Machine-learning estimates, not calculations

We ran surrogate r²SCAN+rVV10 on PtGe(101) (Pnma) on an Al(111) (Fm3̄m) substrate and found that its work of separation is 2.49 J/m².

We ran surrogate r²SCAN+rVV10 on Cu(100) (Fm3̄m) on a Cs₂PtC₂(112̄0) (P3̄m1) substrate (remark: this method failed a lab check: work of separation) and found that its work of separation is 1.15 J/m².

We ran surrogate r²SCAN+rVV10 on Rh(111) (Fm3̄m) on a LaRh₂(110) (Fd3̄m) substrate and found that its work of separation is 3.83 J/m².

We ran surrogate r²SCAN+rVV10 on Cr₃Si(100) (Pm3̄n) on a PaAs(100) (Fm3̄m) substrate and found that its work of separation is 3.07 J/m².